Output of a DFT surrogate for materials that may not exist:

We ran ML-DFT (r2SCAN) on Sn2GeSe6 in P4/mmm, No. 123 and found that its plasma frequency is 1.47 eV.
When SnMo6Se4S4 in Cmmm, No. 65 is calculated with ML-DFT (r2SCAN), the plasma frequency is 1.45 eV.
When SnSb11 in P3m1, No. 156 is calculated with ML-r2SCAN+rVV10, the plasma frequency is 2.91 eV.
When Nb2B3Sb in Imma is calculated with ML-DFT (r2SCAN), the plasma frequency is 4.57 eV.
We ran ML-DFT (r2SCAN) on ordered BaIn0.5Ga2Al1.5 in P-4m2, No. 115 and found that its plasma frequency is 3.91 eV.
When Sr2Pt3CuAl4 in I4_1/amd, No. 141 is calculated with ML-DFT (r2SCAN), the plasma frequency is 4.68 eV.
We ran ML-DFT (r2SCAN) on Sc6NiSi2 in P-62m, No. 189 and found that its plasma frequency is 2.48 eV.
We ran ML-DFT (r2SCAN) on In5Sc4Pt4 in Cmcm and found that its plasma frequency is 3.08 eV.
We ran ML-DFT (r2SCAN) on ZrTe in P63/mmc and found that its plasma frequency is 2.89 eV.
When Y2Cu2Si4Sb2Pd4Au in P-4m2, No. 115 is calculated with ML-DFT (r2SCAN), the plasma frequency is 4.68 eV.
When ZrPt4 in Cmmm is calculated with ML-DFT (r2SCAN), the plasma energy in r2SCAN is 3.85 eV.
We ran ML-r2SCAN, from the Fermi surface on Sb3Co4Al in P6_3/mmc, No. 194 and found that its mean plasma frequency is 2.84 eV.
We ran ML-DFT (r2SCAN) on LaRhRuSnSi in Fm-3m, No. 225 and found that its plasma frequency is 3.65 eV.
When V4Cr3Ag in P4/mmm, No. 123 is calculated with ML-DFT (r2SCAN), the plasma frequency is 3.34 eV.
When KRh6B4 in P6/mmm is calculated with ML-DFT (r2SCAN), the plasma frequency is 4.15 eV.
When ScPt2SnSb in P21/m is calculated with ML-DFT (r2SCAN), the plasma frequency is 3.79 eV.